None of the values below was calculated or measured; each is a machine-learned estimate of what the named method would yield. Some random noise has been added.

In the case of the vanadium(110)/orthorhombic perovskite-structured lanthanum indate (100) interface with 9.6 chlorine atoms per square nanometre (remark: not checked against measurements), the film-substrate work of separation (including relaxation, with the impurity remaining on the surface where it is more stable) from surrogate DFT-r2SCAN is about 0.54 J m⁻².
The surrogate DFT-HSE06 functional places the interstitial-to-cluster binding energy for hafnium at an interstitial site bound to a vacancy decorated with two Mg on adjacent substitutional sites in diamond-cubic Ge (remark: all defects neutral) at 2.21 eV.
Result for a substitutional Mo impurity at the Y site complexed with a substitutional Si impurity at the Y site in cubic Y2O3, surrogate DFT-HSE06 level, E_bind (neutral pair from neutral constituents, > 0 is attractive): -0.3 eV.
We consider carbon incorporated on the oxygen sublattice next to germanium incorporated on the zirconium sublattice in monoclinic O2Zr (P2_1/c), for which the surrogate DFT-HSE06 E_bind (neutral defects, isolated defects minus complex) is about 0.8 eV.
Evaluating the binding energy (positive if they attract) (between neutral defects) for Br on Ge's site next to Ca on Ge's site in zinc-blende SiGe (F-43m, an ordered alloy) with surrogate DFT-HSE06 gives about 1.83 eV.
Next is In on Ge's site next to interstitial Ti in diamond-cubic Ge (Fd-3m), where surrogate DFT-HSE06 puts the binding energy (positive if they attract) (between neutral defects) at 1.1 eV.
The surrogate r²SCAN+rVV10 functional places the relaxed adhesion energy (work per area to split the interface, minimized over which surface keeps the impurity) for C40-structured tantalum disilicide (10-11) coated with titanium nitride (001), with 1/2 ML of chlorine at the boundary (remark: this method has passed no lab check, and failed one on pairs that react) at 1.4 J m⁻².
Surrogate DFT-HSE06 pair binding energy for neutral pair from neutral constituents (positive means attraction) for interstitial Ru neighboring a Ni-on-B substitution in h-BN (P63/mmc, #194): about 2.7 eV.
Result for the V_Ge-Cr_i complex in diamond-cubic Ge, surrogate DFT-HSE06 level, pair binding energy for neutral defects (positive = bound): 2.6 eV.
Entry for fluorine on a lattice site next to tantalum on a lattice site in diamond cubic silicon: surrogate DFT-HSE06 binding energy for neutral defects (energy cost of separating the pair) = 3.12 eV.
For a W–W defect pair (Wᵢ–W_Si) in zincblende SiGe (ordered alloy), the binding energy (positive means attraction) for neutral defects at the surrogate DFT-HSE06 level of theory is about 2.0 eV.
In surrogate DFT-HSE06, the binding energy of the complex (energy released on pairing) for neutral pair from neutral constituents associated with a pair made of a substitutional vanadium impurity at the aluminum site and the titanium interstitial in rhombohedral LAO (#167) is about 1.6 eV.
As for the interface between nickel monoaluminide (110) and orthorhombic perovskite-structured lanthanum scandate (100) containing phosphorus at a dose of 1.1e15 cm^-2 (remark: not checked against measurements), the work of separation (relaxed, with the impurity staying on whichever surface gives the lower energy) with surrogate DFT-r2SCAN comes out at about 0.53 J m⁻².
Using surrogate DFT-r2SCAN, we find that the relaxed separation work for the copper(111)/shcherbinaite-structured vanadium pentoxide (001) junction incorporating 0.50 ML of magnesium (remark: not checked against measurements) is about 1.30 J m⁻².
Note that the surrogate DFT-HSE06 trapping energy (energy released when the neutral cluster binds one more neutral interstitial) for interstitial manganese attached to the vacancy-centred BeV cluster in diamond-cubic Ge (Fd-3m) is about 3.22 eV.
Surrogate r²SCAN+rVV10 puts the relaxed work of separation (cost per unit area of detaching the film, with the impurity on the more favourable face) for the tin(100)/FeB-structured titanium monosilicide (210) interface after the addition of 9.6e14 oxygen atoms per square centimetre (remark: this method has passed no lab check, and failed one on pairs that react) at 0.8 J m⁻².
What does surrogate DFT-r2SCAN give for the segregation energy (minimum dopant energy over interface sites minus its energy within the semiconductor) of a single sulfur interstitial in the interfacial region of lead/silicon(001) (remark: an idealized interface)? -2.6 eV.
